Wherever a method is named below, the value is a machine-learned estimate of what it would give, not a calculation or measurement. Some random noise has been added.

The segregation energy (best interface site versus semiconductor bulk, negative values favour pile-up) for N on the Si sublattice at the boundary between Si(001) and a film of Rh2Ge (remark: an idealized interface), according to ML-predicted r2SCAN, is -1.49 eV.
System: the Zn_i defect at an interface site in the ScCu/Si(001) stack (remark: an idealized interface); functional: ML-predicted r2SCAN; dopant segregation energy: -2.1 eV.
The ML-predicted r2SCAN result for the best-site segregation energy of interstitial Nb where Ir meets SiGe(110) (remark: an idealized interface) is about -2.5 eV.
For substitutional Bi on the Ge site at the buried interface of Lu3Si5 (AlB2 type with ordered vacancies)-covered Ge(110) (remark: an idealized interface), the interfacial segregation energy at the ML-predicted r2SCAN level of theory is -1.21 eV.
Modelling the Al interstitial placed at the ZrGe-on-Ge(110) interface (remark: an idealized interface) with ML-predicted r2SCAN, one finds that the best-site segregation energy is -2.7 eV.
Result for interstitial Ti at the Ge(110) face beneath a layer of NiSi2 (remark: an idealized interface), ML-predicted r2SCAN level, segregation energy (dopant energy at the best interface site minus that inside the semiconductor): -3.33 eV.
The best-site segregation energy for a single W interstitial at the interface of TaGe2 on Ge(111) (remark: an idealized interface), according to ML-predicted r2SCAN, is -4.16 eV.
As for Al at an interstitial site sitting between the amorphous Al0.9Mg0.1O1.45 film and the SiGe(001) surface (remark: an idealized interface; a learned potential made the glass), the minimum segregation energy (interface minus semiconductor interior, at the most favourable site) with ML-predicted r2SCAN comes out at -2.9 eV.
If ML-predicted r2SCAN is used for the Si-on-Ge substitution sitting between the Mg film and the Ge(001) surface (remark: an idealized interface), the resulting segregation energy (minimum dopant energy over interface sites minus its energy within the semiconductor) is 0.0 eV.
Density functional theory with ML-predicted r2SCAN puts the dopant segregation energy (best interface site relative to the semiconductor interior, negative if the interface is preferred) for a single Ga atom replacing Si in the interfacial region of amorphous ScTaO4/Si(001) (remark: an idealized interface; a learned potential made the glass) at 0.3 eV.
The segregation energy (negative when the best interface site is more stable than a site inside the semiconductor) that ML-predicted r2SCAN assigns to Cr3Ge (A15) on Ge(111) with a single W interstitial at the interface (remark: an idealized interface) is -3.51 eV.
Checked the ML-predicted r2SCAN interfacial segregation energy for O at an interstitial site at the interface of Er on SiGe(001) (remark: an idealized interface) and got about -3.3 eV.
For a substitutional C atom placed at the Pd5In3-on-Ge(001) interface (remark: an idealized interface), ML-predicted r2SCAN gives the segregation energy (minimum dopant energy over interface sites minus its energy within the semiconductor) as -0.59 eV.
For a system consisting of one Pd atom in an interstitial position sitting between the Lu3Si5 film and the Ge(111) surface (remark: an idealized interface), the ML-predicted r2SCAN dopant segregation energy is -2.47 eV.
Note that the ML-predicted r2SCAN best-site segregation energy for interstitial Ta at the interface between Os (hcp) and Si(110) (remark: an idealized interface) is -2.5 eV.
In the case of an interstitial Mo atom at the interface between LaSn3 and Si(110) (remark: an idealized interface), the bulk-to-interface transfer energy (dopant energy at the best interface site minus that in the semiconductor) from ML-predicted r2SCAN is about -1.87 eV.
The ML-predicted r2SCAN number for the bulk-to-interface transfer energy (dopant energy at the best interface site minus that in the semiconductor) of P on the Si sublattice at an interface site in the NbSi2/SiGe(001) stack (remark: an idealized interface) is -1.2 eV.
Property: dopant segregation energy; system: Au at an interstitial site at the buried interface of TaSi2-covered Ge(111) (remark: an idealized interface); ML-predicted r2SCAN value: about -2.32 eV.
